# Approximate values from a learned model for possibly hypothetical materials

When Fe3RhCo3 (P63/m) is calculated with ML-r²SCAN, the states at the Fermi level is 0.63 per eV per atom.
When Cu₆ZnSn₂ (P4₂/mnm, No. 136) is calculated with ML-r²SCAN, the states at the Fermi level is 0.25 per eV per atom.
We ran ML-r²SCAN on TaNi₂Ir (Cmcm, No. 63) and found that its states at the Fermi level is 0.28 per eV per atom.
We ran ML-r²SCAN on SrPd₂Al₂ (P4/nmm, No. 129) and found that its states at the Fermi level is 0.49 per eV per atom.
When Mg6CuSn3 (P21/m) is calculated with ML-r²SCAN, the states at the Fermi level is 0.30 per eV per atom.
We ran ML-r²SCAN on Y₄Hf₂CuPtC₃ (P4/mmm, No. 123) and found that its states at the Fermi level is 0.46 per eV per atom.
When La₃LiAu₄ (Cmmm, No. 65) is calculated with ML-r²SCAN, the states at the Fermi level is 0.70 per eV per atom.
We ran ML-r²SCAN on Sr₂TiRh₄As₃ (P4̄m2, No. 115) and found that its states at the Fermi level is 0.48 per eV per atom.
We ran ML-r²SCAN on LaMg₂Zn₇Ni₄ (P3, No. 143) and found that its states at the Fermi level is 0.46 per eV per atom.
We ran ML-r²SCAN on Sc2In2Cu6B3Pt12 (P63/mmc) and found that its states at the Fermi level is 0.27 per eV per atom.
We ran ML-r²SCAN on Ti₄C₂BiS (P6̄m2, No. 187) and found that its states at the Fermi level is 0.44 per eV per atom.
We ran ML-r²SCAN on Nb₅Al₄ (P6₃/mcm, No. 193) and found that its states at the Fermi level is 0.47 per eV per atom.
When YRhCu₂Ga₄ (R3̄m, No. 166) is calculated with ML-r²SCAN, the states at the Fermi level is 0.37 per eV per atom.
When Y₅Sn₁₃ (Immm, No. 71) is calculated with ML-r²SCAN, the states at the Fermi level is 0.36 per eV per atom.
When C14 ZrV₂ is calculated with ML-r²SCAN, the states at the Fermi level is 1.4 per eV per atom.
When Ba2Sr4B3F2 (I4/mmm) is calculated with ML-r²SCAN+rVV10, the states at the Fermi level is 0.47 per eV per atom.